Predictions of a model fitted to DFT for possibly hypothetical materials.

Ge2Se3 [R-3c], (01-15) face by ML-r2SCAN meta-GGA → electron work function 5.03 eV
Ca3YIn2 [Pmc21], (100) face by ML-r2SCAN meta-GGA → electron work function 2.77 eV